Properties predicted by machine learning for materials that may not exist (not calculations).

ML-r²SCAN+rVV10 run on HfSe2 monolayer supported on Ir(100) finished: rigid work of separation = 1.54 J/m²
ML-r²SCAN+U run on CuMg9O10 (120) surface (P-1), from the bulk band edges finished: VBM depth below vacuum = 4.28 eV
ML-r²SCAN run on CuIn16RuSc3SnSr9 (10-13) surface (P-6m2) finished: electron work function = 3.27 eV
ML-r²SCAN run on NiCu2Al3 (R3m) finished: E_f = -0.38 eV/atom
ML-r²SCAN run on Sr3La4O9 (Cc), (110) surface finished: surface formation energy = 0.97 J/m²
ML-r²SCAN+U run on Fe4AgNF11 (P-421m) finished: estimated electronic band gap = 0.46 eV
ML-r²SCAN+U and HSE06 run on FeMg14O16Zn (Pmmm) finished: optical permittivity ε_opt = 3.15
ML-r²SCAN+rVV10 run on amorphous Zr0.81W0.19O2.19 (remark: a learned potential made the glass) finished: energy of formation ΔE_f = -3.31 eV/atom